Estimated by a model fitted to DFT

At the ML-predicted r2SCAN+rVV10 level, the Al(111)–MoO2(100) interface (remark: this method has passed no lab check, and failed one on pairs that react) shows a reversible work per unit area to separate the interface into two free surfaces of 2.01 J/m^2. According to ML-predicted r2SCAN+rVV10, Cd(10-10) on top of Pb2ZrTiO6(100) [perovskite (110)] (remark: this method failed a lab check: work of separation) has a work per unit area to separate the interface into two free surfaces of 0.71 J/m^2. According to ML-predicted r2SCAN+rVV10, I4/mcm Ta5Ge3(110) on Cmcm CaTi2O4(001) has a work per unit area to separate the interface into two free surfaces of 2.72 J/m^2. At the ML-predicted r2SCAN+rVV10 level, MgO(100) on top of K3AuO(110) shows a work per unit area to separate the interface into two free surfaces of 0.55 J/m^2. At the ML-predicted r2SCAN+rVV10 level, Pm-3m MgAu(110) on P2/c MgWO4(010) (remark: this method failed a lab check: work of separation) shows a work per unit area to separate the interface into two free surfaces of 0.73 J/m^2. According to ML-predicted r2SCAN+rVV10, hexagonal YSi2(11-20) on top of Nb5Si3(110) has a work per unit area to separate the interface into two free surfaces of 3.34 J/m^2. According to ML-predicted r2SCAN+rVV10, NiSb(10-11) on top of Cr5B3(112) has a work per unit area to separate the interface into two free surfaces of 3.71 J/m^2. At the ML-predicted r2SCAN+rVV10 level, LaH2(110) on top of Hf(0001) shows a work per unit area to separate the interface into two free surfaces of 1.91 J/m^2. According to ML-predicted r2SCAN+rVV10, LiPd(0001) on top of PtSn2(110) has a work per unit area to separate the interface into two free surfaces of 2.14 J/m^2. At the ML-predicted r2SCAN+rVV10 level, rhombohedral LaAlO3(10-14) on top of cubic C(110) shows a work per unit area to separate the interface into two free surfaces of 1.22 J/m^2. At the ML-predicted r2SCAN+rVV10 level, Rh(111) on top of BaCu2O2(100) (remark: this method failed a lab check: work of separation) shows a work per unit area to separate the interface into two free surfaces of 1.61 J/m^2. According to ML-predicted r2SCAN+rVV10, Pt(111) on top of PtF4(100) (remark: this method failed a lab check: work of separation) has a work per unit area to separate the interface into two free surfaces of 1.39 J/m^2. At the ML-predicted r2SCAN+rVV10 level, SmSI(0001) on top of KTbS2(0001) shows a work per unit area to separate the interface into two free surfaces of 0.24 J/m^2. At the ML-predicted r2SCAN+rVV10 level, I-42d AgGaS2(101) on Fm-3m MgSe(100) shows a work per unit area to separate the interface into two free surfaces of 0.43 J/m^2. At the ML-predicted r2SCAN+rVV10 level, Cs2PtCl6(110) on top of SiO2(100) (P4_12_12) shows a work per unit area to separate the interface into two free surfaces of 0.81 J/m^2. According to ML-predicted r2SCAN+rVV10, Al(100) on top of Pd5B2(100) has a work per unit area to separate the interface into two free surfaces of 3.64 J/m^2.